According to ML-r²SCAN+U, MnO8V3Zn2 (R-3, no. 148) has an electron effective mass m* of 7.1 m0. At the ML-r²SCAN+rVV10 level, tin (100)/potassium bromide (001) (remark: this method failed a lab check) shows a work of separation (WoS) of 0.26 J/m^2. At the ML-r²SCAN+rVV10 level, Ba4Cu4Si3Ni2Ru2 (Cmmm) shows an E_f of -0.31 eV per atom. According to ML-r²SCAN+rVV10, BaAg5 (0001)/lanthanum monoselenide (100) (remark: this method failed a lab check) has a work of interfacial separation of 1.26 J/m^2. According to ML-hybrid DFT (HSE06), Ga2Mg2O5 (Pmma, no. 51) has a predicted energy gap of 3.95 eV. At the ML-DFT (r2SCAN) level, a crystalline Pt3Nb gate electrode on a-Al2O3, with 4.5 interfacial O atoms per nm² (remark: a learned potential made the glass; this method failed a lab check) shows a metal gate effective work function of 5.57 eV. According to ML-r²SCAN+rVV10, the copper (100)–1L-SnSe2 interface has a rigid work of separation of 3.07 J/m^2. According to ML-DFT (r2SCAN), CaGaNdO4(110) (I4mm, no. 107) (remark: 4f levels left out) has an IP of 6.20 eV. At the ML-r²SCAN+rVV10 level, glassy Ga0.14As0.51Se0.35 (remark: a learned potential made the glass) shows a Young modulus of 26.6 GPa. At the ML-DFT (r2SCAN) level, DyPt4Zn4 (P6_3/mmc, no. 194) shows a room-temperature resistivity of 16.9 micro-ohm cm. At the ML-HSE06 with spin–orbit coupling level, the AlAs1−xPx (x = 0.6875)–aluminum arsenide heterointerface, pseudomorphic on In0.125Al0.875As(001) (remark: this method failed a lab check) shows a valence band offset (AlAs0.3125P0.6875 relative to AlAs) of -0.17 eV. According to ML-r²SCAN+rVV10, dicobalt boride (101)/MgRh2O4 (100) (remark: this method failed a lab check) has a work of interfacial separation of 3.54 J/m^2. At the ML-HSE06 with spin–orbit coupling level, the Si0.0625Ge0.84375Sn0.09375–Si0.875Ge0.09375Sn0.03125 heterointerface, pseudomorphic on Ge(001) (remark: this method failed a lab check) shows a conduction band offset (Si0.875Ge0.09375Sn0.03125 relative to Si0.0625Ge0.84375Sn0.09375) of -0.63 eV. According to ML-DFT (r2SCAN), Li in Pt at 550 K has a ΔG_seg at grain boundaries of 0.01 eV. According to an ML model of a dielectric-dependent hybrid with spin–orbit coupling, the LaxBi1−xScO3 (x = 0.5)–YLuO3 heterointerface, pseudomorphic on PrScO3(001) (remark: this method failed a lab check) has a valence band offset (La0.5Bi0.5ScO3 relative to YLuO3) of 0.25 eV. At the ML-hybrid DFT (HSE06) level, Zn2Ge2AsP3 (Pc) shows a predicted energy gap of 1.75 eV. According to ML-r²SCAN+U+rVV10, the (21-30) surface of KNiCl3 (P63/mmc) (from the bulk band edges) has an IP of 7.19 eV. According to ML-DFT (r2SCAN), C4GePb2Sn (Pna2_1, no. 33) has a high-frequency dielectric constant of 10.6. At the ML-HSE06 with spin–orbit coupling level, the InxGa1−xP (x = 0.5)–Al0.875Ga0.125As0.8125P0.1875 heterointerface, pseudomorphic on GaAs(001) (remark: this method failed a lab check) shows a valence band offset (In0.5Ga0.5P relative to Al0.875Ga0.125As0.8125P0.1875) of 0.08 eV. According to ML-r²SCAN with hybrid band edges, amorphous Nd0.6Zr0.4O1.24N0.31 on GaN (remark: a learned potential made the glass; this method failed a lab check; 4f levels left out) has a conduction band offset (CBO, Nd0.6Zr0.4O1.24N0.31 relative to GaN) of 1.20 eV. According to ML-DFT (r2SCAN), NaO8PuSc2 (P2_13, no. 198) has an electron effective mass m* of 28 m0. At the ML-r²SCANh level, CdGeK2Se4 (I-42m, no. 121) shows a static dielectric constant ε0 of 8.6. At the ML-DFT (r2SCAN) level, LaMnRu (Fmm2, no. 42) shows an E_f of -0.15 eV per atom. At the ML-hybrid DFT (HSE06) level, O5SiY2(111) (C2/c, no. 15) (from the bulk band edges) shows an IP of 7.32 eV. At the ML-r²SCAN+rVV10 level, C6H2Cl3I (P21/c) shows a hole effective mass mh* of 4.6 m0. According to ML-r²SCAN+rVV10, Sc(0001) on Pd2Si(0001) (Fe2P structure) (remark: this method failed a lab check) has a work of separation (WoS) of 3.67 J/m^2. According to ML-r²SCAN+rVV10 with HSE06 band edges, strontium stannate (010) on top of CaZn2As2 (10-11) has a valence band offset (SrSnO3 relative to CaZn2As2) of -3.42 eV. At the ML-hybrid DFT (HSE06) level, Ca6HfO8 (Fm-3m) shows an E_f of -3.15 eV per atom. According to ML-DFT (r2SCAN), the (10-10) surface of Ca3MoN4 (P63mc) has a surface energy γ of 0.92 J/m^2. According to ML-DFT (r2SCAN), GaSnY2Zn (C2/m, no. 12) has a ħω_p of 2.86 eV. According to ML-r²SCAN with HSE06 band edges, AlGaN2 (000-1) contacted by lithium (remark: this method failed a lab check) has an electron barrier height of 1.80 eV. According to ML-r²SCAN+rVV10, silver (111)/barium tungstate (101) (remark: this method failed a lab check) has a work of separation (WoS) of 0.42 J/m^2.